Learned estimates of DFT results (not calculations):

crystal; space group; system; method; remark; result
film of VIr₃ on InGaP₂(001); -; -; ML-r2SCAN with HSE06 band edges; this method failed a lab check; electron barrier height 0.77 eV
(101̄)-oriented Cu₂Co₃O₅ surface; C2/m; -; ML-r2SCAN+U; -; surface energy γ 0.87 J m-2
film of HfSi₂ on diamond(111); -; -; ML-r2SCAN meta-GGA; -; interfacial energy 2.68 J m-2
non-crystalline Se₀.₃₈Ge₀.₃₅As₀.₂₇; -; -; ML-r2SCAN with HSE06's shift; "a learned potential made the glass; this method failed a lab check"; estimated band gap energy by the Tauc method 0.93 eV
Co₂O₃; Fdd2; point defect N_O; ML-r2SCAN with HSE06 band edges; further charges may be stable; acceptor ionization energy (0/-1) 1.71 eV
ReMnCo₂; Cmcm; -; ML-r2SCAN meta-GGA; -; B0 214 GPa
In₃TaTe₄; P222₁; -; ML-r2SCAN meta-GGA; -; ε_elec from r2SCAN 12.2
two-layer LaSiTe; -; -; ML-r2SCAN+rVV10; this method failed a lab check; work of separation 0.325 J m-2
amorphous Co97Ge3 oxide; -; -; ML-r2SCAN+rVV10; a learned potential made the glass; formation energy relative to the pure elements -1.53 eV atom⁻¹
Hf2BiSe; P63/mmc; (10-10) surface; ML-r2SCAN meta-GGA; -; surface energy γ 0.74 J m-2
BiIn2YS6; P21/m; -; ML-HSE06 hybrid DFT; -; estimated bandgap energy 2.50 eV
RaMg₃SiN₄; I4₁/a; -; ML-r2SCAN meta-GGA; -; B0 122 GPa
RhIr₃Sn₄; P2/m; -; ML-r2SCAN meta-GGA; -; Drude plasma frequency 6.05 eV
In₀.₃₇₅Ga₀.₆₂₅As₀.₄₃₇₅Sb₀.₅₆₂₅/InAs heterojunction, coherently strained to (001)-oriented GaAs; -; -; ML-HSE06+SOC; this method failed a lab check; valence band offset Ev(first layer) − Ev(second layer) 0.53 eV
MgTiO3; P21/c; -; ML-r2SCANh; -; clamped-ion dielectric permittivity ε(∞) 4.21
hexagonal V₂GaC(0001) on top of cubic BN(111)A, lattice match 4; -; -; ML-r2SCAN+rVV10; this method failed a lab check; work of separation 5.06 J m-2